Machine-learning estimates, not calculations

Q: What does ML-estimated HSE06 give for the La_Hf-N_i pair in monoclinic HfO2 (remark: shallow levels aren't counted)?
A: The transition level above valence band (-2/-4) is 3.92 eV.

Task: estimate the estimated HSE06 result for the Se_Si-Cu_i pair in 3C-SiC.
Answer: binding energy evaluated at mid-gap -0.66 eV

Q: What does ML-estimated r2SCAN give for the Fe interstitial with charge +1 in GeO2 (rutile)?
A: The diffusion barrier is 0.47 eV.

Q: What does ML-HSE06 give for interstitially diffusing Bi with charge +5 in α-Al2O3?
A: The long-range migration barrier is 4.47 eV.

Q: What does ML-predicted HSE06 give for Be on Zr's site next to a vacancy of Zr in monoclinic ZrO2 (space group P21/c)?
A: The neutral complex dissociation energy is 1.47 eV.